Machine-learning estimates, not calculations

Crystal; Method; Work of separation (WoS) [J/m²]
PtS (112)/SnO2 (100) stack; ML-estimated r2SCAN+rVV10; 0.88
Au (110)/ThNi2 (10-11) stack; ML-estimated r2SCAN+rVV10; 3.02